Estimated by a model fitted to DFT

When P4/nmm LaOCl(001) on F-43m ZnS(110) is calculated with estimated r²SCAN+rVV10, the interfacial work of separation is 0.2 J/m².
When the cubic CoSi(100)/cubic YNiBi(100) interface is calculated with estimated r²SCAN+rVV10 (remark: this method failed a lab check: work of separation), the interfacial work of separation is 2.8 J/m².
When Immm Ti3B4(001) on Pm-3m Pd3Sn(110) is calculated with estimated r²SCAN+rVV10, the interfacial work of separation is 3.8 J/m².
We ran estimated r²SCAN+rVV10 on the hexagonal Ti$_3$AlC$_2$(0001)/orthorhombic BaCu$_2$S$_2$(100) interface (remark: this method failed a lab check: work of separation) and found that its interfacial work of separation is 3.6 J/m².
We ran estimated r²SCAN+rVV10 on Im-3m K(110) on P-62m Pt2Ge(10-10) and found that its interfacial work of separation is 1.4 J/m².
We ran estimated r²SCAN+rVV10 on Tl(0001) deposited on Sr-terminated SrZrO$_3$(010) (remark: this method failed a lab check: a work of adhesion's change between two substrates) and found that its interfacial work of separation is 0.6 J/m².
When the tetragonal Mo$_2$N(001)/tetragonal RuO$_2$(110) interface is calculated with estimated r²SCAN+rVV10, the interfacial work of separation is 2.9 J/m².
We ran estimated r²SCAN+rVV10 on the tetragonal V$_3$S(110)/cubic YPt$_2$(110) interface and found that its interfacial work of separation is 3 J/m².
We ran estimated r²SCAN+rVV10 on I41/amd Mo2N(001) on Im-3m K(110) and found that its interfacial work of separation is 0.8 J/m².
We ran estimated r²SCAN+rVV10 on the orthorhombic Ni$_2$Ge(001)/cubic AgCl(100) interface (remark: this method failed a lab check: work of separation) and found that its interfacial work of separation is 1.7 J/m².
We ran estimated r²SCAN+rVV10 on R-3c Al2O3(01-12) on P63/mmc BaAgSb(10-10) and found that its interfacial work of separation is 0.5 J/m².
When Ba2ZnAs2(010) [Ibam] covered by thallium hexachloroplatinate (100) [Fm-3m] is calculated with estimated r²SCAN+rVV10, the interfacial work of separation is 0.6 J/m².
We ran estimated r²SCAN+rVV10 on the monoclinic Nb$_2$Se(001)/hexagonal LaCu$_2$(10$\bar{1}$1) interface and found that its interfacial work of separation is 1.6 J/m².
We ran estimated r²SCAN+rVV10 on the cubic Co$_2$FeAl(111)/cubic ZnFe$_2$O$_4$(111) interface (remark: this method failed a lab check: work of separation) and found that its interfacial work of separation is 1.5 J/m².
We ran estimated r²SCAN+rVV10 on the cubic LaSe(100)/tetragonal ThOTe(001) interface (remark: this method failed a lab check: work of separation) and found that its interfacial work of separation is 0.9 J/m².
We ran estimated r²SCAN+rVV10 on the cubic LaMg(110)/orthorhombic Bi$_2$Al$_4$O$_9$(010) interface (remark: this method failed a lab check: work of separation) and found that its interfacial work of separation is 2.7 J/m².
When the cubic PdSb$_2$(110)/tetragonal PdS(101) interface is calculated with estimated r²SCAN+rVV10 (remark: this method failed a lab check: work of separation), the interfacial work of separation is 1.8 J/m².
When Fm-3m LaBi(100) on Fm-3m TaN(100) is calculated with estimated r²SCAN+rVV10, the interfacial work of separation is 1.2 J/m².
We ran estimated r²SCAN+rVV10 on the cubic Nb$_3$Sn(100)/rhombohedral Sb(0001) interface and found that its interfacial work of separation is 2.1 J/m².
When the hexagonal TaB$_2$(10$\bar{1}$1)/orthorhombic SrSn(010) interface is calculated with estimated r²SCAN+rVV10, the interfacial work of separation is 1.2 J/m².
When RbLaS2(10-14) [R-3m] covered by strontium selenide (100) [Fm-3m] is calculated with estimated r²SCAN+rVV10, the interfacial work of separation is 0.9 J/m².
When Fddd TiSi2(001) on I4/mcm CuAl2(110) is calculated with estimated r²SCAN+rVV10, the interfacial work of separation is 3 J/m².
When the orthorhombic HfSi(001)/monoclinic YNbO$_4$(010) interface is calculated with estimated r²SCAN+rVV10 (remark: this method failed a lab check: work of separation), the interfacial work of separation is 1.3 J/m².
When Pnma NiSi(011) on R-3m ScAlCO(01-12) is calculated with estimated r²SCAN+rVV10 (remark: this method failed a lab check: work of separation), the interfacial work of separation is 1.7 J/m².
When Pa-3 PdSb2(110) on Fm-3m Na2O(110) is calculated with estimated r²SCAN+rVV10 (remark: this method failed a lab check: work of separation), the interfacial work of separation is 1 J/m².
When La(111) deposited on BaWO$_4$(101) is calculated with estimated r²SCAN+rVV10 (remark: this method failed a lab check: a work of adhesion's change between two substrates), the interfacial work of separation is 0.9 J/m².
When the tetragonal MoB(001)/orthorhombic SrSn(001) interface is calculated with estimated r²SCAN+rVV10, the interfacial work of separation is 1.8 J/m².
When the tetragonal TiAl(101)/orthorhombic NdBO$_3$(101) interface is calculated with estimated r²SCAN+rVV10 (remark: this method failed a lab check: work of separation), the interfacial work of separation is 1.2 J/m².
We ran estimated r²SCAN+rVV10 on P4/mmm TaRu(101) on Fm-3m HoAs(100) and found that its interfacial work of separation is 2.4 J/m².
We ran estimated r²SCAN+rVV10 on the orthorhombic GdScO$_3$(100)/cubic AgCl(100) interface and found that its interfacial work of separation is 1 J/m².
We ran estimated r²SCAN+rVV10 on the orthorhombic Cu$_3$Al(100)/monoclinic ZnV$_2$O$_6$(001) interface (remark: this method failed a lab check: work of separation) and found that its interfacial work of separation is 1 J/m².
When the tetragonal MnPt(101)/cubic Co(100) interface is calculated with estimated r²SCAN+rVV10, the interfacial work of separation is 4.1 J/m².